Estimated by a model fitted to DFT

With surrogate HSE06, we obtain for a complex of chlorine in place of one oxygen atom and phosphorus replacing a zirconium atom in monoclinic ZrO2 a complex binding energy for total charge +2 of 1.06 eV.